Surrogate-model predictions

Fm-3m Ir2P(111) on P42/mnm MoO2(001)
functional: surrogate r2SCAN+rVV10
work of interfacial separation: 2.02 J m⁻²

Ru(0001) coating on orthorhombic perovskite-type LaScO3(010)
functional: surrogate r2SCAN+rVV10
remark: this method failed a lab check: a work of adhesion's change between two substrates
work of separation (WoS): 1.49 J m⁻²

cubic ScPt3(100) deposited on orthorhombic BaH2(100)
functional: surrogate r2SCAN+rVV10
remark: this method failed a lab check: work of separation
work of interfacial separation: 2.3 J m⁻²

orthorhombic In4Te3(010) deposited on tetragonal AcOBr(001)
functional: surrogate r2SCAN+rVV10
work of interfacial separation: 0.2 J m⁻²